Estimates, from a fitted model

Columns: ML-estimated Debye temperature [K]; ML-estimated Young modulus [GPa]; ML-estimated fusion temperature [K]; ML-estimated volume per atom [Å³]; ML-estimated bulk modulus [gigapascals]
As₃PtSc₂ | 310 132 1596 18.15 118
Ag₄Tb₃Ge₄ [Immm] | 290 129 1597 19.87 92
Rb2Mg5Ag3F15 | 390 89 1145 13.18 72
Cr₀.₈Te₂Pt₀.₂ | 200 59 1224 25.3 43.7
AgPRb₂ | 160 24.0 889 31.1 20.6
Y₂Se₃ | 250 66 1883 27.8 55
Mn₅H₂₂As₁₂O₁₄ | 250 29.7 575 13.34 21.4
Rh₂YGe | 330 168 1837 16.84 154
Mn2GeSb2 | 250 75 983 21.4 46.6
Bi2PdAg | 150 62 828 23.2 75
BiGaCa | 200 58 1048 27.9 40.6
MnBCu2 | 410 174 1304 10.71 143
Os₁₇Ta₅₄ | 310 309 2970 16.92 265
AuPt₃ | 220 168 1656 15.34 253
In3(PbSe)2 | 140 40.5 704 28.5 36.0
Cs₂GeSe₃ [P-1] | 120 16.3 891 37.5 13.7
NaVTe3 | 140 22.7 857 28.7 23.7
Au₂InLu₂ | 190 102 1611 21.8 102
SrAg2GeSe4 | 180 39.7 1119 25.3 40.6
Sc₂Hf₄C₆Sn [P2₁/c] | 480 297 2698 13.70 180
Pb₂Na₆O₇ | 340 79 1191 13.88 60
Gd₂Fe₃Ge₃ | 320 133 1608 17.34 103
RhTaCa [Im-3m] | 240 102 1565 20.2 116
La0.95Ce0.05 | 140 35.4 1114 37.5 26.5